Compound, Theory, Remark, Work of separation [J/m²]
BL CdLiCl₄, ML-r2SCAN+rVV10, this method failed a lab check, 0.248